Estimates, from a fitted model

Columns: ML-estimated bulk modulus [gigapascals]; ML-estimated melting point [kelvin]
CoGe3 (cobalt germanide), 120 983
Mg0.16Sn0.84Cr2O4, 130 1763
Fe3 I1 O8, 190 1432
Ge1 Mg2 O5 Rb2 [Imm2, #44], 68 1575
Ga2Fe3Si3O12, 170 1633
NdCa2TaO6 (neodymium calcium tantalum oxide), 140 2516
Na2FeCl4 (sodium iron chloride), 26 757
SrSb2 (strontium antimonide), 33 1223
KCdZn2F7, 68 1130
Sc0.29Zr0.5F3.71 (scandium zirconium fluoride), 34 780
SrMnSi2O6, 90 1517
Cu3 H6 O19 S3 Si2, 52 845
O7 Te2 Zn2, 90 1205
Ga2W, 160 1465
NaHo(SiO3)2, 90 1723
Al1 O8 P1 Te2 [P21/c, #14], 48 1114
Pt4W, 290 1986
Li8Ru3PtF24, 51 857
Ca3Si4Zn3C, 71 1243
Mo3Os0.59Ba0.41 intermetallic, 180 2103
LiYFe4O8 (lithium yttrium iron oxide), 150 1596
Al1 Ge2 K1 O6, 80 1494
Y2ErSn3Ag3 intermetallic, 74 1555
Fe1 O3 W1, 170 1668